Co2 Ge3 (R-3m) / ML-r2SCAN / total solar absorptance of an opaque surface 47 %
Ag2 Cd3 Mg1 Rh3 Si3 (P4mm) / ML-r2SCAN / total solar absorptance of an opaque surface 38 %